amorphous Si80Zr17Al3 oxynitride with 31% N by ML-r2SCAN+rVV10 (remark: a learned potential made the glass) → Young's modulus 117 GPa
amorphous Co44B32W19Ta5 by ML-DFT (r2SCAN) (remark: a learned potential made the glass; the modulus is about 15% above a fully relaxed glass's) → Young's modulus 240 GPa
amorphous Bi48S52 by ML-r2SCAN+rVV10 (remark: a learned potential made the glass) → Young's modulus 25 GPa
amorphous Co78B11Fe6Nb5 by ML-DFT (r2SCAN) (remark: a learned potential made the glass; the modulus is about 15% above a fully relaxed glass's) → Young's modulus 165 GPa
amorphous Ta40Si23Se37 by ML-r2SCAN+rVV10 (remark: a learned potential made the glass) → Young's modulus 77 GPa
amorphous Co73Fe15P12 by ML-DFT (r2SCAN) (remark: a learned potential made the glass; the modulus is about 15% above a fully relaxed glass's) → Young's modulus 158 GPa
amorphous 69TiO2-14.9Al2O3-16.1HfO2 (mol%) by ML-r2SCAN+rVV10 (remark: a learned potential made the glass) → Young's modulus 138 GPa
amorphous 32.5Al2O3-38.4HfO2-29.1WO3 (mol%) by ML-r2SCAN+rVV10 (remark: a learned potential made the glass) → Young's modulus 105 GPa
amorphous 84.4SiO2-15.6Na2O (mol%) by ML-r2SCAN+rVV10 (remark: a learned potential made the glass) → Young's modulus 55 GPa
amorphous 52SiO2-33ZrO2-15TiO2 (mol%) by ML-r2SCAN+rVV10 (remark: a learned potential made the glass) → Young's modulus 81 GPa
amorphous C70Ti24N6 (2.968 g/cm3) by ML-r2SCAN+rVV10 (remark: a learned potential made the glass) → Young's modulus 425 GPa
amorphous S70Pb30 oxide by ML-r2SCAN+rVV10 (remark: a learned potential made the glass) → Young's modulus 38 GPa
amorphous 60.3Nb2O5-26.4TeO2-5Ta2O5-8.3ZnO (mol%) by ML-r2SCAN+rVV10 (remark: a learned potential made the glass) → Young's modulus 66 GPa
amorphous Hf79Fe15H6 (2.420 g/cm3) by ML-r2SCAN+rVV10 (remark: a learned potential made the glass) → Young's modulus 99 GPa
amorphous Co41B27Fe32 by ML-DFT (r2SCAN) (remark: a learned potential made the glass; the modulus is about 15% above a fully relaxed glass's) → Young's modulus 198 GPa
amorphous Sb21Te64S15 by ML-r2SCAN+rVV10 (remark: a learned potential made the glass) → Young's modulus 20 GPa
amorphous 91.3SnO2-8.7Al2O3 (mol%) by ML-r2SCAN+rVV10 (remark: a learned potential made the glass) → Young's modulus 135 GPa
amorphous Sb29S43Se28 by ML-r2SCAN+rVV10 (remark: a learned potential made the glass) → Young's modulus 19 GPa
amorphous Ga94Ge6 oxynitride with 31% N by ML-r2SCAN+rVV10 (remark: a learned potential made the glass) → Young's modulus 128 GPa
amorphous 80.2In2O3-19.8BaO (mol%) by ML-r2SCAN+rVV10 (remark: a learned potential made the glass) → Young's modulus 94 GPa
amorphous Ge32Te36Se32 by ML-r2SCAN+rVV10 (remark: a learned potential made the glass) → Young's modulus 19 GPa
amorphous 51Y2O3-49Nb2O5 (mol%) by ML-r2SCAN+rVV10 (remark: a learned potential made the glass) → Young's modulus 99 GPa
amorphous As86Mg14 oxynitride with 20% N by ML-r2SCAN+rVV10 (remark: a learned potential made the glass) → Young's modulus 59 GPa
amorphous W30Mo47Ni23 by ML-DFT (r2SCAN) (remark: a learned potential made the glass; the modulus is about 15% above a fully relaxed glass's) → Young's modulus 184 GPa